ThS2 (001)/monoclinic ZrO2 (11-1) interface by ML-r2SCAN+rVV10 with HSE06 band edges -> valence-band offset (ThS2 minus ZrO2) 2.6 eV
ZnTe (100) deposited on RuSe2 (100) by ML-r2SCAN+rVV10 (remark: this method failed a lab check) -> work of interfacial separation 0.9 J/m^2
AgZnSbTcO6 (F-43m), (110) surface by ML-r2SCAN -> ionization potential 5.5 eV
C30H30Cr2B2O16 (P-1) by ML-r2SCAN+rVV10 -> hole effective mass mh* 31 mₑ